Output of a DFT surrogate for known or invented materials (not first-principles results).

compound, symmetry, theory, coefficient of direct absorption for 589 nm light [per μm]
La3BeAlS7, #173, ML-r2SCAN shifted to the HSE06 gap, 0.0